Surrogate-model predictions

* interface between Ba (110) and YVO$_{4}$ (100): ML-r2SCAN+rVV10 (remark: this method failed a lab check: a work of adhesion's change between two substrates) work of separation 1.23 J/m²
* Fm-3m Yb(111) on Pnma Ni3B(001): ML-r2SCAN+rVV10 work of separation 3.16 J/m²